# Properties predicted by machine learning for possibly hypothetical materials

Calculations on Ti2Ga on diamond(001) with ML-r²SCAN yield an interface energy of 3.0 J/m².

With ML-r2SCAN+U, we obtain for orthorhombic ScVAs₂O₈ (Pnma, orthorhombic) (remark: without LO-TO splitting) a highest zone-center phonon of 968 cm-1.

With ML-r2SCAN+rVV10, we obtain for a Ni₂Si (101) (Pnma)/ZrS₃ (001) (P2₁/m) stack (remark: this method failed a lab check) a work of separation of 1.3 J/m².

With ML-r2SCAN on a learned potential's paths, we obtain for Cr migration by the vacancy mechanism in Cr3B2 (P4/mbm) (path: the easiest) a migration barrier of 2.7 eV.